Estimates, from a fitted model

# ML-estimated band gap [electron-volts]; ML-estimated thermal conductivity [W/(m K)]; ML-estimated volume per atom [Å³ per atom]; ML-estimated Debye temperature [kelvin]; ML-estimated highest Raman-active frequency [cm-1]
Ca$_{0.97}$La$_{0.03}$VO$_3$ = 0.81 2.67 10.9 635 762
BaZn$_2$Ca$_2$O$_6$ (P2$_1$2$_1$2$_1$) = 3.96 2.02 13.8 404 650
Gd0.98Eu0.01Tb0.01Al0.8Sr0.2O3 = 6.35 3.77 11.1 563 754
PrP2.91V0.09O9 (C2221) = 4.37 2.52 13.7 400 1278
Li$_2$Se$_{0.97}$S$_{0.03}$O$_4$ = 5.49 2.60 12.4 401 987
InS6BiEu2 = 1.29 0.99 24 230 320
FeSb$_2$Te$_{0.97}$Se$_{0.03}$ = 0.32 2.30 24 228 234
Mg$_5$B$_3$O$_{8.64}$Ag$_{0.36}$F = 5.36 3.96 9.9 661 1394
KReO$_2$F$_4$ = 3.59 1.22 15.5 188 972
LiNbZn$_{0.97}$Cu$_{0.03}$O$_4$ = 3.33 2.17 11.0 495 797
Ba$_3$Nd$_4$Hf$_3$Te$_6$S$_9$ = 1.24 0.88 28 217 322
Er3CrIn12O24 = 3.12 4.47 12.8 422 693
Ca$_5$Si$_{0.06}$Ge$_{2.94}$O$_{11}$ = 5.36 3.04 14.0 426 843
DyMnTeO$_6$ = 1.84 3.52 12.4 438 724
Cl$_5$Cs$_2$IPb = 2.50 0.335 34 120 275
YbZn0.5Mg1.5Sb2 = 0.65 1.88 27 225 239
RbTiB$_3$O$_7$ = 3.60 2.92 12.3 488 1422
EuSr₂P₂ = 1.12 2.27 30 257 218
Sr$_2$GeO$_{2.97}$C$_{0.03}$F$_2$ = 5.60 1.92 14.7 372 890
ZnGe$_{0.6}$Si$_{0.4}$As$_2$ = 1.43 6.6 22 331 391
Na$_{0.96}$K$_{0.04}$Br = 6.97 2.06 27 217 149
Ga$_2$Ag$_2$SnS$_6$ (Cc) = 2.33 0.71 23 232 402
Cu$_3$NbS$_{3.88}$Se$_{0.12}$ = 2.56 3.70 20 289 432
DyBiSb2O8 = 3.24 2.48 13.1 397 783